ML-r2SCAN+rVV10 with HSE06 band edges predicts that Bi on the Se site (Bi_Se) in ScBiSe3 [P2_1/m, monoclinic] (remark: further charges may be stable) has an acceptor ionization energy (0/−) of 0.44 eV.